Estimates for ideal, clean interfaces

Within ML-predicted r²SCAN+rVV10, orthorhombic molybdenum trioxide (100) covered by orthorhombic bismuth sulfide (100) is found to have a work of separation of 0.24 J m-2. Within ML-predicted r²SCAN+rVV10, titanium dioxide (110) [P42/mnm] covered by hexagonal niobium diboride (10-11) (remark: this method failed a lab check: work of separation) is found to have a work of separation of 1.05 J m-2. tetragonal zirconia(001) covered by orthorhombic bismuth trifluoride (010) was studied in ML-predicted r²SCAN+rVV10, where its work of separation equals 1.4 J m-2. Cmcm NiB(010) on Pnma TiB(001) was studied in ML-predicted r²SCAN+rVV10, where its work of separation equals 4.48 J m-2. rhombohedral Pt3Te4(0001) covered by hexagonal LaZn5(10-10) was studied in ML-predicted r²SCAN+rVV10, where its work of separation equals 1.44 J m-2. trigonal tantalum hemicarbide (0001) covered by cubic yttrium monoselenide (100) was studied in ML-predicted r²SCAN+rVV10, where its work of separation equals 2.05 J m-2. Within ML-predicted r²SCAN+rVV10, zinc-blende beryllium telluride (100) covered by cubic rubidium oxide (111) is found to have a work of separation of 0.53 J m-2. orthorhombic scandium(III) telluride (001) covered by bcc chromium(110) was studied in ML-predicted r²SCAN+rVV10 (remark: this method failed a lab check: work of separation), where its work of separation equals 1.59 J m-2. Within ML-predicted r²SCAN+rVV10, rhombohedral barium hexafluorotitanate (10-10) covered by cubic FeNi3(100) (remark: this method failed a lab check: work of separation) is found to have a work of separation of 0.66 J m-2. tetragonal titanium aluminide (001) covered by hexagonal hafnium(10-11) was studied in ML-predicted r²SCAN+rVV10, where its work of separation equals 4.08 J m-2. Within ML-predicted r²SCAN+rVV10, rhombohedral strontium cyanamide (01-12) covered by cubic trimolybdenum silicide (110) (remark: this method failed a lab check: work of separation) is found to have a work of separation of 1.74 J m-2. orthorhombic Pd7Se4(100) covered by hexagonal tungsten carbide (10-11) was studied in ML-predicted r²SCAN+rVV10, where its work of separation equals 3.16 J m-2. Within ML-predicted r²SCAN+rVV10, the Co-terminated cobalt monosilicide (111)–vanadium(110) interface (remark: this method has passed no lab check, and failed one on pairs that react) is found to have a work of separation of 4.68 J m-2. Within ML-predicted r²SCAN+rVV10, monoclinic hafnium tritelluride (001) covered by cubic zirconium carbide (100) is found to have a work of separation of 0.71 J m-2. Within ML-predicted r²SCAN+rVV10, Imma BaAg2(011) on P4/mmm NbRu(101) is found to have a work of separation of 2.03 J m-2. cubic sodium sulfide (110) covered by bcc lithium(100) was studied in ML-predicted r²SCAN+rVV10 (remark: this method failed a lab check: work of separation), where its work of separation equals 0.59 J m-2.